Properties predicted by machine learning for materials that may not exist (not calculations)

[ML-r²SCAN+rVV10] film of tetragonal Sn(110) on B27-TiB(210), coincidence cell 2: contact potential = 0.1 eV